Values estimated by a neural network for materials that may not exist

Calculations on the junction between Al$_{0.75}$Ga$_{0.25}$As$_{0.9375}$P$_{0.0625}$ and In$_{0.1875}$Ga$_{0.8125}$As$_{0.3125}$P$_{0.6875}$ (substrate: InP(110)) with ML-HSE06 + spin-orbit coupling (remark: this method failed a lab check) yield a VBO (Al$_{0.75}$Ga$_{0.25}$As$_{0.9375}$P$_{0.0625}$ − In$_{0.1875}$Ga$_{0.8125}$As$_{0.3125}$P$_{0.6875}$) of -0.2 eV.

With ML-HSE06 + spin-orbit coupling, we obtain for GaSb/In0.625Ga0.375Sb on GaAs(001) (remark: this method failed a lab check) a VBO (GaSb − In$_{0.625}$Ga$_{0.375}$Sb) of -0.2 eV.

Calculations on In0.4375Ga0.5625As0.5625P0.4375/GaAs on GaAs0.1875P0.8125(001) with ML-HSE06 + spin-orbit coupling (remark: this method failed a lab check) yield a VBO (In$_{0.4375}$Ga$_{0.5625}$As$_{0.5625}$P$_{0.4375}$ − GaAs) of -0.1 eV.

With ML-HSE06 + spin-orbit coupling, we obtain for the junction between Hg$_{0.1875}$Cd$_{0.8125}$S and AlAs$_{0.125}$Sb$_{0.875}$ (substrate: InP(001)) (remark: this method failed a lab check) a VBO (Hg$_{0.1875}$Cd$_{0.8125}$S − AlAs$_{0.125}$Sb$_{0.875}$) of -1.6 eV.

Calculations on the junction between In$_{0.5}$Ga$_{0.5}$P and AlAs (substrate: GaP$_{0.75}$Sb$_{0.25}$(001)) with ML-HSE06 + spin-orbit coupling (remark: this method failed a lab check) yield a VBO (In$_{0.5}$Ga$_{0.5}$P − AlAs) of 0.1 eV.

With ML-HSE06 + spin-orbit coupling, we obtain for the junction between AlAs$_{0.875}$Sb$_{0.125}$ and In$_{0.4375}$Al$_{0.5625}$As$_{0.625}$P$_{0.375}$ (substrate: InP(110)) (remark: this method failed a lab check) a VBO (AlAs$_{0.875}$Sb$_{0.125}$ − In$_{0.4375}$Al$_{0.5625}$As$_{0.625}$P$_{0.375}$) of 0.1 eV.

With ML-HSE06 + spin-orbit coupling, we obtain for the junction between Si$_{0.59375}$Ge$_{0.3125}$Sn$_{0.09375}$ and Si$_{0.5}$Ge$_{0.375}$Sn$_{0.125}$ (substrate: Ge(001)) (remark: this method failed a lab check) a VBO (Si$_{0.59375}$Ge$_{0.3125}$Sn$_{0.09375}$ − Si$_{0.5}$Ge$_{0.375}$Sn$_{0.125}$) of -0.1 eV.

With ML-HSE06 + spin-orbit coupling, we obtain for the junction between Hg$_{0.625}$Cd$_{0.375}$S and In$_{0.25}$Al$_{0.75}$As (substrate: AlAs$_{0.9375}$Sb$_{0.0625}$(110)) (remark: this method failed a lab check) a VBO (Hg$_{0.625}$Cd$_{0.375}$S − In$_{0.25}$Al$_{0.75}$As) of -0.4 eV.

Calculations on the junction between GaAs$_{0.375}$P$_{0.625}$ and Al$_{0.125}$Ga$_{0.875}$As$_{0.875}$Sb$_{0.125}$ (substrate: Al$_{0.9375}$Ga$_{0.0625}$As$_{0.3125}$P$_{0.6875}$(001)) with ML-HSE06 + spin-orbit coupling (remark: this method failed a lab check) yield a VBO (GaAs$_{0.375}$P$_{0.625}$ − Al$_{0.125}$Ga$_{0.875}$As$_{0.875}$Sb$_{0.125}$) of -0.6 eV.

With ML-HSE06 + spin-orbit coupling, we obtain for In0.125Ga0.875N/In0.3125Al0.4375Ga0.25N on Al0.625Ga0.375N(0001) (remark: this method failed a lab check) a VBO (In$_{0.125}$Ga$_{0.875}$N − In$_{0.3125}$Al$_{0.4375}$Ga$_{0.25}$N) of 0.1 eV.

Calculations on InAs0.5Sb0.5/Al0.125Ga0.875Sb on In0.4375Ga0.5625Sb(001) with ML-HSE06 + spin-orbit coupling (remark: this method failed a lab check) yield a VBO (InAs$_{0.5}$Sb$_{0.5}$ − Al$_{0.125}$Ga$_{0.875}$Sb) of -0.2 eV.

Calculations on the junction between In$_{0.125}$Ga$_{0.875}$As and AlAs (substrate: InP(001)) with ML-HSE06 + spin-orbit coupling (remark: this method failed a lab check) yield a VBO (In$_{0.125}$Ga$_{0.875}$As − AlAs) of 0.5 eV.

Calculations on the junction between Hg$_{0.1875}$Zn$_{0.8125}$S$_{0.4375}$Se$_{0.5625}$ and ZnS$_{0.4375}$Te$_{0.5625}$ (substrate: GaAs(110)) with ML-HSE06 + spin-orbit coupling (remark: this method failed a lab check) yield a VBO (Hg$_{0.1875}$Zn$_{0.8125}$S$_{0.4375}$Se$_{0.5625}$ − ZnS$_{0.4375}$Te$_{0.5625}$) of -0.7 eV.

With ML-HSE06 + spin-orbit coupling, we obtain for the junction between In$_{0.375}$Al$_{0.625}$P and ZnSe$_{0.9375}$Te$_{0.0625}$ (substrate: GaAs(001)) (remark: this method failed a lab check) a VBO (In$_{0.375}$Al$_{0.625}$P − ZnSe$_{0.9375}$Te$_{0.0625}$) of 0.0 eV.

Calculations on the junction between InSb and In$_{0.0625}$Al$_{0.9375}$Sb (substrate: InP(001)) with ML-HSE06 + spin-orbit coupling (remark: this method failed a lab check) yield a VBO (InSb − In$_{0.0625}$Al$_{0.9375}$Sb) of 0.7 eV.

With ML-HSE06 + spin-orbit coupling, we obtain for the junction between GaAs and In$_{0.25}$Al$_{0.5}$Ga$_{0.25}$As$_{0.875}$P$_{0.125}$ (substrate: GaAs(110)) (remark: this method failed a lab check) a VBO (GaAs − In$_{0.25}$Al$_{0.5}$Ga$_{0.25}$As$_{0.875}$P$_{0.125}$) of 0.2 eV.